RbCa2Y3SiF18 [P1] was studied in ML-DD-r²SCANH with spin-orbit coupling, where its bandgap difference (lowest direct − fundamental, DD-r2SCANH) equals 0.006 eV.
Within ML-DD-r²SCANH with spin-orbit coupling, Ca4SnSe2S3 [R-3m] is found to have a bandgap difference (lowest direct − fundamental, DD-r2SCANH) of 0.284 eV.
BaFeBr3 (barium iron bromide) [R3m] was studied in ML-DD-r²SCANH with spin-orbit coupling, where its bandgap difference (lowest direct − fundamental, DD-r2SCANH) equals 0.037 eV.
Within ML-DD-r²SCANH, Sr3Al2N4 [C2/c] is found to have a bandgap difference (lowest direct − fundamental, DD-r2SCANH) of 0.034 eV.
Within ML-DD-r²SCANH with spin-orbit coupling, YCdAlS4 (yttrium cadmium aluminum sulfide) [Imma] is found to have a bandgap difference (lowest direct − fundamental, DD-r2SCANH) of 0.000 eV.
Within ML-DD-r²SCANH with spin-orbit coupling, C4H14O6P2Sn [P21/c] is found to have a bandgap difference (lowest direct − fundamental, DD-r2SCANH) of 0.026 eV.
Within ML-DD-r²SCANH with spin-orbit coupling, Ra3TaN3O [Pnma] is found to have a bandgap difference (lowest direct − fundamental, DD-r2SCANH) of 0.038 eV.
Within ML-DD-r²SCANH, Gd2YO3ClF2 [P-3m1] is found to have a bandgap difference (lowest direct − fundamental, DD-r2SCANH) of 0.015 eV.
Ba4Sr2Mn3N9 [Imm2] was studied in ML-DD-r²SCANH with spin-orbit coupling, where its bandgap difference (lowest direct − fundamental, DD-r2SCANH) equals 0.049 eV.
KAgLa2N4H4 [Cm] was studied in ML-DD-r²SCANH with spin-orbit coupling, where its bandgap difference (lowest direct − fundamental, DD-r2SCANH) equals 0.171 eV.
CaGeSeO6 [P-6c2] was studied in ML-DD-r²SCANH with spin-orbit coupling, where its bandgap difference (lowest direct − fundamental, DD-r2SCANH) equals 0.235 eV.
NaNdSe2 (sodium neodymium selenide) [I41/amd] was studied in ML-DD-r²SCANH with spin-orbit coupling (remark: 4f levels left out), where its bandgap difference (lowest direct − fundamental, DD-r2SCANH) equals 0.006 eV.
AgLaZr2O6 (silver lanthanum zirconium oxide) [Imm2] was studied in ML-DD-r²SCANH with spin-orbit coupling, where its bandgap difference (lowest direct − fundamental, DD-r2SCANH) equals 0.043 eV.
Within ML-DD-r²SCANH with spin-orbit coupling, Sn3As4 [P31c] is found to have a bandgap difference (lowest direct − fundamental, DD-r2SCANH) of 0.045 eV.
GdZnGa2B3O10 [R3] was studied in ML-DD-r²SCANH with spin-orbit coupling, where its bandgap difference (lowest direct − fundamental, DD-r2SCANH) equals 0.117 eV.
MgBe2Zn4Cu2Se8 [R-3] was studied in ML-DD-r²SCANH with spin-orbit coupling, where its bandgap difference (lowest direct − fundamental, DD-r2SCANH) equals 0.003 eV.
Within ML-DD-r²SCANH with spin-orbit coupling, Fr3InBi2Se6 (francium indium bismuth selenide) [Cmc21] is found to have a bandgap difference (lowest direct − fundamental, DD-r2SCANH) of 0.139 eV.
K2BeSiS4 [P2/c] was studied in ML-DD-r²SCANH with spin-orbit coupling, where its bandgap difference (lowest direct − fundamental, DD-r2SCANH) equals 0.022 eV.
Within ML-DD-r²SCANH with spin-orbit coupling, CdGa2SnN4 (cadmium gallium tin nitride) [Pc] is found to have a bandgap difference (lowest direct − fundamental, DD-r2SCANH) of 0.000 eV.
Within ML-DD-r²SCANH with spin-orbit coupling, Sr2SnS4 (strontium tin sulfide) [Cmmm] is found to have a bandgap difference (lowest direct − fundamental, DD-r2SCANH) of 0.015 eV.
Fe12GeO20 [I23] was studied in ML-DD-r²SCANH with spin-orbit coupling, where its bandgap difference (lowest direct − fundamental, DD-r2SCANH) equals 0.042 eV.
Within ML-DD-r²SCANH with spin-orbit coupling, CaGa2SnN4 [Pc] is found to have a bandgap difference (lowest direct − fundamental, DD-r2SCANH) of 0.001 eV.
Within ML-DD-r²SCANH with spin-orbit coupling, La3CuGeSe7 [P63] is found to have a bandgap difference (lowest direct − fundamental, DD-r2SCANH) of 0.155 eV.
AlTiCN [P3m1] was studied in ML-DD-r²SCANH, where its bandgap difference (lowest direct − fundamental, DD-r2SCANH) equals 1.046 eV.
Within ML-DD-r²SCANH, PdNSOF5 [Pnma] is found to have a bandgap difference (lowest direct − fundamental, DD-r2SCANH) of 0.016 eV.
Al2Cd7Si3Ag8Te12S8 [I-42m] was studied in ML-DD-r²SCANH with spin-orbit coupling, where its bandgap difference (lowest direct − fundamental, DD-r2SCANH) equals 0.004 eV.
Within ML-DD-r²SCANH, Be4B6O12S [I-43m] is found to have a bandgap difference (lowest direct − fundamental, DD-r2SCANH) of 0.021 eV.
Within ML-DD-r²SCANH with spin-orbit coupling, SrGa2Se2S2 [Fddd] is found to have a bandgap difference (lowest direct − fundamental, DD-r2SCANH) of 0.082 eV.
LaAsO4 [P3221] was studied in ML-DD-r²SCANH with spin-orbit coupling, where its bandgap difference (lowest direct − fundamental, DD-r2SCANH) equals 0.035 eV.
Within ML-DD-r²SCANH, Cd4Nb2O9 [P-3c1] is found to have a bandgap difference (lowest direct − fundamental, DD-r2SCANH) of 0.044 eV.
Within ML-DD-r²SCANH with spin-orbit coupling, CuMgInTe3 (copper magnesium indium telluride) [C2221] is found to have a bandgap difference (lowest direct − fundamental, DD-r2SCANH) of 0.003 eV.
Lu6O(TeO3)2 [R-3m] was studied in ML-DD-r²SCANH with spin-orbit coupling, where its bandgap difference (lowest direct − fundamental, DD-r2SCANH) equals 0.183 eV.